AgLi2AsSe4 [I-42m] by ML-DFT-r2SCAN => highest longitudinal phonon frequency at gamma 362 cm-1
CsMgF3 [P212121] by ML-DFT-r2SCAN => highest longitudinal phonon frequency at gamma 584 cm-1